Approximate values: calculated results with some random noise added.

Density functional theory with approximate HSE06 hybrid DFT puts the energy change on moving the impurity from bulk germanium to the interface for In_Ge at the GaAs/Ge(001) heterointerface (1.55×10¹⁴ per cm²) at -0.75 eV.
Approximate r2SCAN meta-GGA puts the impurity segregation energy (interface minus bulk Si$_{0.5}$Ge$_{0.5}$) for Bi in place of Ge or Si at the interface of Si0.5Ge0.5 on Si(001) (0.84×10¹⁴ per cm²) (remark: the alloy is an ordered stand-in) at about 0.01 eV.
For the energy change on moving the impurity from bulk germanium to the interface for Na_i at the Ge/Si(001) heterointerface (1.69×10¹⁴ per cm²), the approximate HSE06 hybrid DFT value is -0.07 eV.
For the energy change on moving the impurity from bulk silicon to the interface of Al_Ge or Al_Si at the Si$_{0.5}$Ge$_{0.5}$/Si(001) interface (1.69×10¹⁴ per cm²) (remark: the alloy is an ordered stand-in), approximate r2SCAN meta-GGA yields -0.33 eV.
Within approximate r2SCAN meta-GGA, the impurity segregation energy (interface minus bulk GaAs) for Sn substituting for Al or Ga at the Al$_{0.5}$Ga$_{0.5}$As/GaAs(001) interface (0.78×10¹⁴ per cm²) comes to 0.01 eV.
Approximate r2SCAN meta-GGA predicts the energy change on moving the impurity from bulk silicon to the interface for O as an interstitial at the interface of GaP on Si(001) (0.84×10¹⁴ per cm²) to be about -0.1 eV.
Applied to Si in place of Ge at the interface of GaAs on Ge(110) (1.46×10¹⁴ per cm²), approximate HSE06 hybrid DFT gives the energy change on moving the impurity from bulk germanium to the interface as 0.02 eV.
Evaluating the impurity segregation energy (interface minus bulk In$_{0.25}$Ga$_{0.75}$N) for Sc substituting for Ga or In at the In$_{0.25}$Ga$_{0.75}$N/GaN(0001) interface (2.85×10¹⁴ per cm²) (remark: a nearly equal site gives another shift) with approximate r2SCAN meta-GGA gives about -0.01 eV.
Next is N in place of Ge or Si at the interface of Ge on Si0.25Ge0.75(001) (1.59×10¹⁴ per cm²) (remark: another sort of site lies lower; the alloy is an ordered stand-in), where approximate HSE06 hybrid DFT puts the energy change on moving the impurity from bulk germanium to the interface at about -0.16 eV.
Property: impurity segregation energy (interface minus bulk In$_{0.25}$Ga$_{0.75}$As); system: the In$_{0.25}$Ga$_{0.75}$As/GaAs(001) heterostructure with an interfacial As atom replaced by Te (1.56×10¹⁴ per cm²); approximate r2SCAN meta-GGA value: about 0.11 eV.
Q: What is the approximate HSE06 hybrid DFT impurity segregation energy (interface minus bulk Si$_{0.5}$Ge$_{0.5}$) for Se_Ge or Se_Si at the Si$_{0.5}$Ge$_{0.5}$/Si(111) interface (1.95×10¹⁴ per cm²) (remark: the alloy is an ordered stand-in)? A: 0.07 eV.
Entry for interstitial Na at the Si/Si$_{0.75}$Ge$_{0.25}$(001) interface (1.66×10¹⁴ per cm²) (remark: the alloy is an ordered stand-in): approximate HSE06 hybrid DFT impurity segregation energy (interface minus bulk Si$_{0.75}$Ge$_{0.25}$) = 0.00 eV.
In the approximate HSE06 hybrid DFT description of Na as an interstitial at the interface of Ge on Si(110) (1.59×10¹⁴ per cm²), the energy change on moving the impurity from bulk silicon to the interface is -0.4 eV.
